Neural-network predictions for real and hypothetical materials:

Ta$_{2}$O$_{5}$(100) with a K$_{3}$As(10-10) overlayer by ML-r²SCAN+rVV10 with HSE06 band edges → valence band lineup (K$_{3}$As measured from Ta$_{2}$O$_{5}$) 4.22 eV
HfS$_{2}$(0001) with a Sc$_{4}$C$_{3}$(110) overlayer by ML-r²SCAN+rVV10 with HSE06 band edges → valence band lineup (Sc$_{4}$C$_{3}$ measured from HfS$_{2}$) 1.73 eV
GaS(0001) with a CaCl$_{2}$(110) overlayer by ML-r²SCAN+rVV10 with HSE06 band edges → valence band lineup (CaCl$_{2}$ measured from GaS) -2.70 eV
CuGaS$_{2}$(110) with an YNiSb(110) overlayer, coincidence cell 3 by ML-r²SCAN+rVV10 with HSE06 band edges → valence band lineup (YNiSb measured from CuGaS$_{2}$) 0.85 eV
Fm-3m SrF2(110) on I-42d AgInTe2(001) by ML-r²SCAN+rVV10 with HSE06 band edges → valence band lineup (SrF$_{2}$ measured from AgInTe$_{2}$) -3.77 eV
Sc$_{2}$Si$_{2}$O$_{7}$(010) with a Ca$_{3}$AsN(110) overlayer by ML-r²SCAN+rVV10 with HSE06 band edges → valence band lineup (Ca$_{3}$AsN measured from Sc$_{2}$Si$_{2}$O$_{7}$) 4.39 eV
P21/c Ca3WO6(10-1) on P63mc GaN(11-20) by ML-r²SCAN+rVV10 with HSE06 band edges → valence band lineup (Ca$_{3}$WO$_{6}$ measured from GaN) -1.73 eV
Pnma SrHfO3(010) on Pnma Cd2GeAs4(001) by ML-r²SCAN+rVV10 with HSE06 band edges → valence band lineup (SrHfO$_{3}$ measured from Cd$_{2}$GeAs$_{4}$) -2.44 eV
OsP$_{2}$(010) with an InN(11-20) overlayer by ML-r²SCAN+rVV10 with HSE06 band edges → valence band lineup (InN measured from OsP$_{2}$) -0.43 eV
KLuS$_{2}$(10-14) with a Si(100) overlayer by ML-r²SCAN+rVV10 with HSE06 band edges → valence band lineup (Si measured from KLuS$_{2}$) 1.81 eV
SrMoO$_{4}$(001) with a PtAs$_{2}$(110) overlayer by ML-r²SCAN+rVV10 with HSE06 band edges → valence band lineup (PtAs$_{2}$ measured from SrMoO$_{4}$) 3.56 eV
Al$_{4}$CO$_{4}$(010) with an AgAlS$_{2}$(101) overlayer by ML-r²SCAN+rVV10 with HSE06 band edges → valence band lineup (AgAlS$_{2}$ measured from Al$_{4}$CO$_{4}$) 1.76 eV
Be$_{2}$C(111) with a TiO$_{2}$(101) [I4$_{1}$/amd] overlayer by ML-r²SCAN+rVV10 with HSE06 band edges → valence band lineup (TiO$_{2}$ measured from Be$_{2}$C) -3.32 eV
AgCoO$_{2}$(10-10) with a Ba$_{2}$OTe(001) overlayer by ML-r²SCAN+rVV10 with HSE06 band edges → valence band lineup (Ba$_{2}$OTe measured from AgCoO$_{2}$) 1.07 eV
MoO$_{3}$(100) with a RbF(100) overlayer by ML-r²SCAN+rVV10 with HSE06 band edges → valence band lineup (RbF measured from MoO$_{3}$) 1.49 eV
Cmce BaB2Se6(001) on Fd-3m Mg2GeO4(111) by ML-r²SCAN+rVV10 with HSE06 band edges → valence band lineup (BaB$_{2}$Se$_{6}$ measured from Mg$_{2}$GeO$_{4}$) 2.64 eV